Rough figures, taken from calculations and perturbed at random.

This section concerns a substitutional Ta impurity at the Hf site in ferroelectric orthorhombic HfO2 (remark: some electrons of Ta_Hf(-3) may be the host's own; some electrons of Ta_Hf(-4) may be the host's own), whose E(4-/3-) - E_VBM in approximate DFT-HSE06 is 5.0 eV.
System: the Ti-C pair (Ti_Ga–C_O) in monoclinic Ga2O3 (remark: the host may rearrange around C_O–Ti_Ga(+5); C_O–Ti_Ga(+5) may not be converged); functional: approximate DFT-HSE06; E(3+/5+) - E_VBM: 1.40 eV.
If approximate DFT-r2SCAN is used for a substitutional Hf impurity at the Al site in α-Al2O3, the resulting E(0/1+) - E_VBM is 5.8 eV.
The approximate DFT-HSE06 E(2-/1-) - E_VBM for the Si–vacancy pair (V_C–Si_C) in diamond (C) is about 2.12 eV.
The E(1+/2+) - E_VBM obtained with approximate PBE0 for the O-O pair (O_N–O_N) in h-BN (P63/mmc) is about 3.41 eV.
For Ge on C's site next to a vacancy of C in C (Fd-3m), the E(0/1+) - E_VBM at the approximate DFT-r2SCAN level of theory is about 0.1 eV.
According to approximate DFT-HSE06, the E(1+/2+) - E_VBM for the N-N pair (N_O–N_O) in monoclinic HfO2 (P21/c) equals about 2.35 eV.
The table lists the approximate PBE0 E(1-/0) - E_VBM for Al on Si's site next to C on Si's site in β-Si3N4 (P63/m) as about 1.5 eV.
Within approximate PBE0, the E(3+/5+) - E_VBM for the Zr-N pair (Zr_La–N_O) in A-La2O3 (remark: the host may rearrange around N_O–Zr_La(+5); N_O–Zr_La(+5) may not be converged) comes to about 1.96 eV.
System: the B-Al pair (B_Si–Al_Si) in 3C-SiC; functional: approximate DFT-HSE06; E(2-/1-) - E_VBM: 1.31 eV.
[approximate PBE0] The E(2-/0) - E_VBM for the Sc-Sc pair (Sc_Hf–Sc_Hf) in m-HfO2 is 2.3 eV.
In approximate DFT-HSE06, the E(2-/0) - E_VBM associated with the H-N pair (H_i–N_O) in theta-Al2O3 (C2/m) is about 5.57 eV.
In approximate DFT-r2SCAN, the E(1-/1+) - E_VBM associated with F on O's site in wurtzite BeO (P63mc) is 7.5 eV.
This section concerns a substitutional C impurity at the Ga site in wurtzite GaN (P63mc), whose E(1+/2+) - E_VBM in approximate DFT-HSE06 is about 0.1 eV.
The approximate PBE0 E(0/2+) - E_VBM for the B-B pair (B_Mg–B_Mg) in rock-salt MgO is about 4.8 eV.
We report the approximate PBE0 E(1+/2+) - E_VBM for N on O's site next to P on Si's site in HfSiO4 (I41/amd) as about 1.23 eV.
Our approximate DFT-HSE06 estimate of the E(0/1+) - E_VBM for the F-Hf pair (F_i–Hf_In) in bixbyite In2O3 (remark: Hf_In–F_i can rearrange into a lower defect) is 0.9 eV.
The value we adopt for the approximate DFT-HSE06 E(0/1+) - E_VBM of the vacancy-P pair (V_O–P_Ge) in alpha-quartz GeO2 (P3121) (remark: P_Ge–v_O(0) is lower with its parts further apart) is 4.74 eV.
